Estimated by a model fitted to DFT

Calculations on 3C-Ag (111) on CaCu5-type YCo5 (10-10) with surrogate r²SCAN+rVV10 yield a work of separation of 2.6 J/m².
Calculations on cubic TbHg (111) on trigonal Ta2C (0001) with surrogate r²SCAN+rVV10 yield a work of separation of 3.1 J/m².
Calculations on Ni(111) on Pb-ended PbTiO3(100) (tetragonal perovskite structure) with surrogate r²SCAN+rVV10 (remark: this method failed a lab check: a work of adhesion's change between two substrates) yield a work of separation of 1.1 J/m².
With surrogate r²SCAN+rVV10, we obtain for Fm-3m Al(100) on Pm-3m Mg3NF3(100) (remark: this method failed a lab check: work of separation) a work of separation of 0.8 J/m².
With surrogate r²SCAN+rVV10, we obtain for tetragonal NbPd3 (101) on orthorhombic NiGe (101) a work of separation of 4 J/m².
With surrogate r²SCAN+rVV10, we obtain for Pnma BaBr2(001) on I-42m Ag2BaGeS4(110) a work of separation of 0.5 J/m².
With surrogate r²SCAN+rVV10, we obtain for orthorhombic Ag3Sn (001) on orthorhombic KAuO2 (011) (remark: this method failed a lab check: work of separation) a work of separation of 0.7 J/m².
With surrogate r²SCAN+rVV10, we obtain for rutile-type IrO2 (101) on hexagonal Be (10-10) a work of separation of 4.2 J/m².
Calculations on InSe (0001) (P6_3/mmc) on orthorhombic YCuS2 (001) with surrogate r²SCAN+rVV10 yield a work of separation of 0.3 J/m².
With surrogate r²SCAN+rVV10, we obtain for cubic Mo3Si (110) on cubic MgPd (100) a work of separation of 3.9 J/m².
Calculations on D03 Fe3Si (110) on trigonal Ni2In3 (10-10) with surrogate r²SCAN+rVV10 yield a work of separation of 2.7 J/m².
With surrogate r²SCAN+rVV10, we obtain for cubic ThN (110) on orthorhombic V3B4 (001) a work of separation of 2.9 J/m².
Calculations on I-4 ZnIn2Te4(100) on Fd-3m Co3O4(100) with surrogate r²SCAN+rVV10 yield a work of separation of 1.3 J/m².
With surrogate r²SCAN+rVV10, we obtain for a Pb (111) coating on NaTaO3 (001) (remark: this method failed a lab check: a work of adhesion's change between two substrates) a work of separation of 0.4 J/m².
Calculations on a Mg (0001) coating on rock salt-structured TaN (110) with surrogate r²SCAN+rVV10 (remark: this method has passed no lab check, and failed one on pairs that react) yield a work of separation of 2.5 J/m².
Calculations on hexagonal MgB2 (10-10) on orthorhombic Nb5B6 (010) with surrogate r²SCAN+rVV10 yield a work of separation of 5.4 J/m².